Cs3Rb2KBr6 (C2/m) was studied in ML-r²SCAN+rVV10, where its cohesive energy per atom equals 3.1 eV per atom.